Surrogate-model predictions

Formula  Functional  Remark  Work of separation [J m-2]
Fm-3m NbN(100) on P6/mmm YCo5(11-21)  surrogate r2SCAN+rVV10  -  3.1
L21 Co₂FeAl(100) covered by tetragonal Zr₃Ge(100)  surrogate r2SCAN+rVV10  -  4.3
P-AuBr(001) covered by AlB2-type YSi₂(101̄0)  surrogate r2SCAN+rVV10  this method failed a lab check: work of separation  0.3
Ga(010) on ZrSi(210) (FeB structure)  surrogate r2SCAN+rVV10  this method has passed no lab check, and failed one on pairs that react  2.1
cubic HfO₂(111) covered by hexagonal Ho(0001)  surrogate r2SCAN+rVV10  this method failed a lab check: work of separation  2.1
MAX-phase Ti₂AlN(0001) covered by β-W(100)  surrogate r2SCAN+rVV10  -  5.7
antiperovskite Sr₃BiN(100) covered by α-CdP₂(100)  surrogate r2SCAN+rVV10  -  1.2
monoclinic Pd₅B₂(100) covered by rhombohedral HgIn(011̄2)  surrogate r2SCAN+rVV10  -  2.6
cubic YIr₂(111) covered by orthorhombic W₂C(010)  surrogate r2SCAN+rVV10  -  4.4
R-3 CaSnF6(11-20) on P42/nmc ZrO2(001)  surrogate r2SCAN+rVV10  -  1.5
Fm-3m Pd(111) on Pnma PtGe(001)  surrogate r2SCAN+rVV10  -  3.3
cubic TiIr₃(110) covered by rhombohedral Y₂C(101̄4)  surrogate r2SCAN+rVV10  -  4.4
TiAl(101) on a rock salt-structured TiC(001) substrate  surrogate r2SCAN+rVV10  this method has passed no lab check, and failed one on pairs that react  2.9
monoclinic Hf₂Te(001) covered by body-centered tetragonal In(110)  surrogate r2SCAN+rVV10  -  1
C2/m NbSb2(001) on P-421c Pd4Se(100)  surrogate r2SCAN+rVV10  -  3.5
I4/mmm Ba2ZrO4(001) on Cmc21 Cs2S3(110)  surrogate r2SCAN+rVV10  -  0.2